Estimated by a model fitted to DFT

Within ML-estimated r2SCAN+rVV10, the α-W(110)/hexagonal Nb₃Te₄(101̄0) interface is found to have a work of separation per unit area of 2.16 J/m^2.